# Neural-network predictions for possibly hypothetical materials (not simulated directly)

ML-HSE06 predicts that a PdHf2O6(2 0 1) slab [P212121, No. 19] (from the bulk band edges) has an electron affinity χ of 4.82 eV.
ML-r²SCAN+rVV10 predicts that melt-quenched amorphous Al0.54Zr0.46O1.11N0.41 (remark: a learned potential made the glass) has an average number of nearest neighbors per cation of 5.18.
ML-r²SCAN+rVV10 gives TlSrF5 [C2/c, No. 15] an E-modulus of 84 GPa.
ML-r²SCAN+U predicts that V3H4F2 [P212121, No. 19] has a Curie-Weiss temperature θCW of -715 K.